In terbium scandium arsenide (Tb$_3$Sc$_2$As$_5$), ML-estimated second-order elastic constant C11 is 181 GPa.
In Ga2CoS4, ML-estimated second-order elastic constant C11 is 127 GPa.
In praseodymium zinc oxide (Pr$_2$Zn$_2$O$_5$), ML-estimated second-order elastic constant C11 is 262 GPa.